Estimates, from a fitted model

For each compound: ML-estimated high-frequency dielectric constant; ML-estimated total thermal conductivity [W m⁻¹ K⁻¹]; ML-estimated Debye temperature [K]; ML-estimated bandgap [electronvolts]
BaCu2SnTe4 10.2 0.9 180 0.85
TmBr3 3.41 1.3 140 5.11
Cd3As1.63P0.37 15.5 1.5 190 0.11
SrFe2Co2O7 5.3 4.3 430 1.37
Al0.5In0.5N 5.1 28 560 2.86
AgBr0.05Cl0.95 4.03 0.67 160 3.15
Nd2Sr2Se2O3 4.87 2.2 280 3.09
Dy2CuO4 (I4/mmm) 5.9 6.7 380 1.59
Co0.83Mn0.17Fe2O4 5.7 6.9 520 1.65
SnCl4 2.90 1.3 130 4.64
IrC4O4 (P21/c) 3.27 5.8 230 3.49
La3FeO6 4.24 3.0 390 3.12
Li0.97K0.03F 1.91 8 670 12.58
Sr2Mg2Fe12O22 4.83 4.8 500 1.98
Ga0.01Bi1.99Te3 35.3 1.5 160 0.20
CsFeO2 3.73 3.1 280 3.10